| Formula | Space group | System | Theory | Result |
|---|---|---|---|---|
| YCeLa2As4 | P2/m | - | ML-r2SCAN meta-GGA | dip reflectivity R_dip 32.7 % |
| Ce3Au3Sb4 | I-43d | - | ML-r²SCAN+rVV10 and r²SCAN | maximum energy harvesting figure of merit 1.05 GPa |
| YFeO3 (yttrium orthoferrite) | Pnma | (021) slab | ML-r2SCAN meta-GGA | height of occupied surface states above the valence-band maximum (VBM) 0.438 eV |
| Zr4AgSc3Ca2 | P-31m | - | ML-r2SCAN meta-GGA | formation energy with SOC 0.02 eV atom⁻¹ |